Rough figures, taken from calculations and perturbed at random

| crystal | symmetry | system | functional | remark | result |
|---|---|---|---|---|---|
| HfO2 | Pca21 | F on O's site next to Si on Hf's site | approximate hybrid DFT (HSE06) | some electrons of F_O–Si_Hf(-3) may be the host's own | binding energy (energy cost of separating the pair) for F_O′ + Si_Hf′′ → (F_O-Si_Hf)′′′ 0.75 eV |
| alpha-Al2O3 | R-3c | F on O's site next to Zr on Al's site | approximate hybrid DFT (HSE06) | some electrons of F_O–Zr_Al(-3) may be the host's own | binding energy (energy cost of separating the pair) for F_O′ + Zr_Al′ + e⁻ → (F_O-Zr_Al)′′′ 2.94 eV |
| Si | - | zinc–lithium complex (Zn_Si–Liᵢ) | approximate hybrid DFT (HSE06) | - | binding energy (energy cost of separating the pair) for neutral defects 1.52 eV |
| GaN | - | oxygen–sulfur complex (O_N–S_N) | approximate hybrid DFT (HSE06) | - | binding energy (energy cost of separating the pair) for neutral defects -0.26 eV |